Properties predicted by machine learning for real and hypothetical materials (not simulated directly)

C4H8N12O6 in I4_1/amd, no. 141 by ML-hybrid DFT (HSE06) => predicted electronic band gap 4.25 eV
a-Zr–Hf–O–N (23.8 at.% Zr, 14.6 at.% Hf, 30.8 at.% O and 30.8 at.% N) by ML-r2SCAN+rVV10 (remark: a learned potential made the glass) => tensile modulus 156 GPa
CdGa2I2Br2 in C2/m, no. 12 by ML-HSE06 with spin-orbit coupling where it matters, averaged at 300 K, over all directions => ⟨mh*⟩ (HSE06) 0.92 m_0
BeCN2 in I-42d, N vacancy by ML-r2SCAN with HSE06 band edges (remark: further charges may be stable) => (0/-1) thermodynamic transition level above the valence band edge 4.76 eV